## Sr2ZnBiN (P4/mmm, #123)
ML-r2SCAN meta-GGA results
remark: without LO-TO splitting
top zone-centre optical mode: 423 cm⁻¹

## Hg3P2 (mercury(II) phosphide) (Ia-3, #206)
ML-r2SCAN+rVV10 results
E_f: 0.15 eV atom⁻¹

## SrZn2(AsO4)2 (P2_1/c, #14), Al_Zn, Δμ at the growth limit of lowest defect ΔH_f
ML-r2SCAN with HSE06 band edges results
remark: further charges may be stable
defect formation energy at mid-gap: -0.27 eV

## Ac10Ti4Ga6S35 (P6_3, #173)
ML-r2SCAN+rVV10 results
remark: without LO-TO splitting
top zone-centre optical mode: 471 cm⁻¹

## In0.125Al0.1875Ga0.6875As/InP heterojunction grown on GaAs0.75P0.25(001)
ML-HSE06 + SOC results
remark: this method failed a lab check
E_c(second layer) - E_c(first layer): -0.22 eV

## SrIn2Se2O2 (Cccm, #66)
ML-HSE06 hybrid DFT results
ion-clamped dielectric constant: 5.04

## MnVO4·H2O (C2/c, #15)
ML-r2SCAN+U and HSE06 results
static ε_r: 9.1

## fluorite ThO2 (111) covered by fcc Cu (110)
ML-r2SCAN+rVV10 results
remark: this method failed a lab check
work of separation: 1.12 J m-2

## Sr3GeSe4 (P63/mmc)
ML-HSE06 with spin-orbit coupling where it matters, averaged at 300 K, over all directions results
direction-averaged hole mass from HSE06: 0.78 m₀

## SrEuH2Cl2 (P4mm, #99)
ML-HSE06 hybrid DFT results
estimated electronic band gap: 2.80 eV

## Pb2TeO5 (C2/c), neutral Pb vacancy, Pb-rich
ML-r2SCAN meta-GGA results
E_form: 5.04 eV

## 51SiO2·36MgO·13WO3 glass
ML-r2SCAN+rVV10 results
remark: a learned potential made the glass
volumetric mass density: 3.38 g/cc